P4O6 in Fd-3m, N on O's site; an ML model of the study of a defect (r²SCAN+rVV10, against HSE06's band edges) (remark: further charges may be stable); defect formation enthalpy at mid-gap E_F under the growth conditions most favourable to the defect: 1.43 eV
TaAsO4 in I-4, Zn on As's site; an ML model of the study of a defect (r²SCAN, against HSE06's band edges) (remark: further charges may be stable); defect formation enthalpy at mid-gap E_F under the growth conditions most favourable to the defect: 1.57 eV
tetragonal AgAlS2 in I-42d, No. 122, vacant silver site (VAg), in the growth that favours it most; ML-r²SCAN+rVV10 with HSE06 band edges (remark: further charges may be stable); ΔH_f (E_F = E_VBM + E_g/2): -0.15 eV
orthorhombic La2Ta3O8S2 in Pnnm, No. 58, palladium incorporated on the oxygen sublattice (PdO), in the growth that favours it most; ML-r²SCAN with HSE06 band edges (remark: further charges may be stable); ΔH_f (E_F = E_VBM + E_g/2): 2.10 eV
monoclinic Cd3Se2S in Cc, No. 9, carbon incorporated on the sulfur sublattice (CS), in the growth that favours it most; ML-r²SCAN+rVV10 with HSE06 band edges (remark: further charges may be stable); ΔH_f (E_F = E_VBM + E_g/2): 4.39 eV
rhombohedral ordered Ca0.5Sr0.5O in R-3m, No. 166, oxygen interstitial (O_i); an ML model of the study of a defect (r²SCAN, against HSE06's band edges) (remark: further charges may be stable); defect formation enthalpy at mid-gap E_F under the growth conditions most favourable to the defect: 1.95 eV
BiInS3 in P21/m, Ga on Bi's site; an ML model of the study of a defect (r²SCAN+rVV10, against HSE06's band edges) (remark: further charges may be stable); defect formation enthalpy at mid-gap E_F under the growth conditions most favourable to the defect: 0.72 eV
monoclinic LiTlGeS3 in P21, No. 4, vanadium incorporated on the germanium sublattice, in the growth that favours it most; ML-r²SCAN+rVV10 with HSE06 band edges (remark: further charges may be stable); ΔH_f (E_F = E_VBM + E_g/2): 0.51 eV
Sr3Ca3In4P8 in P-1, In vacancy, in the growth that favours it most; ML-r²SCAN+rVV10 with HSE06 band edges (remark: further charges may be stable); ΔH_f (E_F = E_VBM + E_g/2): 1.63 eV
orthorhombic CaH2 in Pnma, No. 62, lanthanum incorporated on the calcium sublattice (LaCa), in the growth that favours it most; ML-r²SCAN with HSE06 band edges (remark: further charges may be stable); ΔH_f (E_F = E_VBM + E_g/2): -0.49 eV
orthorhombic CuZnSnO4 in Imma, No. 74, interstitial hydrogen atom (H_i), in the growth that favours it most; ML-r²SCAN with HSE06 band edges (remark: further charges may be stable); ΔH_f (E_F = E_VBM + E_g/2): 0.44 eV
monoclinic Li5Nb3In5Ir5W2 in Cc, No. 9, vacant niobium site (VNb), in the growth that favours it most; ML-r²SCAN+rVV10 with HSE06 band edges (remark: further charges may be stable); ΔH_f (E_F = E_VBM + E_g/2): 2.36 eV
TiSi3O8 in P3221, interstitial O, in the growth that favours it most; ML-r²SCAN with HSE06 band edges (remark: further charges may be stable); ΔH_f (E_F = E_VBM + E_g/2): 2.80 eV
YPSe3S in P-1, N on S's site, in the growth that favours it most; ML-r²SCAN+rVV10 with HSE06 band edges (remark: further charges may be stable); ΔH_f (E_F = E_VBM + E_g/2): 1.64 eV
MgHgTe2 in I-42d, interstitial H, in the growth that favours it most; ML-r²SCAN+rVV10 with HSE06 band edges (remark: further charges may be stable); ΔH_f (E_F = E_VBM + E_g/2): 1.64 eV
tetragonal K2ZnSnSe4 in P4/nbm, No. 125, potassium-on-tin antisite defect (KSn), in the growth that favours it most; ML-r²SCAN with HSE06 band edges (remark: further charges may be stable); ΔH_f (E_F = E_VBM + E_g/2): 2.62 eV
orthorhombic Ba2Hf5N8 in Pmn21, No. 31, vacant barium site (VBa), in the growth that favours it most; ML-r²SCAN with HSE06 band edges (remark: further charges may be stable); ΔH_f (E_F = E_VBM + E_g/2): 2.43 eV
monoclinic NdSc2In3Se6 in C2/m, No. 12, scandium-on-neodymium antisite defect (ScNd), in the growth that favours it most; ML-r²SCAN+rVV10 with HSE06 band edges (remark: further charges may be stable); ΔH_f (E_F = E_VBM + E_g/2): 0.08 eV
monoclinic Ga2Se3 in Cc, No. 9, gallium-on-selenium antisite defect (GaSe), in the growth that favours it most; ML-r²SCAN+rVV10 with HSE06 band edges (remark: further charges may be stable); ΔH_f (E_F = E_VBM + E_g/2): 2.12 eV
monoclinic Ag2CdSnSe2S2 in C2, No. 5, germanium incorporated on the sulfur sublattice (GeS); an ML model of the study of a defect (r²SCAN+rVV10, against HSE06's band edges) (remark: further charges may be stable); defect formation enthalpy at mid-gap E_F under the growth conditions most favourable to the defect: 2.41 eV
monoclinic HfSe3 in P21/m, No. 11, arsenic incorporated on the selenium sublattice (AsSe), in the growth that favours it most; ML-r²SCAN+rVV10 with HSE06 band edges (remark: further charges may be stable); ΔH_f (E_F = E_VBM + E_g/2): 1.51 eV
orthorhombic Pt3V2Se8 in Pbam, No. 55, platinum-on-selenium antisite defect (Pt_Se), in the growth that favours it most; ML-r²SCAN+rVV10 with HSE06 band edges (remark: further charges may be stable); ΔH_f (E_F = E_VBM + E_g/2): 1.58 eV
monoclinic Ga4Al2O9 in C2/m, No. 12, zirconium incorporated on the aluminum sublattice (ZrAl), in the growth that favours it most; ML-r²SCAN with HSE06 band edges (remark: further charges may be stable); ΔH_f (E_F = E_VBM + E_g/2): 0.10 eV
orthorhombic TlVO(SO4)2 in P212121, No. 19, fluorine incorporated on the oxygen sublattice (F_O), in the growth that favours it most; ML-r²SCAN with HSE06 band edges (remark: further charges may be stable); ΔH_f (E_F = E_VBM + E_g/2): -0.17 eV